# Predictions of a model fitted to DFT for possibly hypothetical materials

## Mg<sub>6</sub>N<sub>2</sub>Te<sub>3</sub> in R-3c
ML-r2SCAN+rVV10 results
m<sub>h</sub>: 0.6 mₑ